At the ML-HSE06 + SOC level, the indium arsenide/zinc selenide heterojunction on Si0.25Ge0.75(110) (remark: this method failed a lab check) shows a valence band offset ΔEv (positive if lower in ZnSe) of 1.4 eV.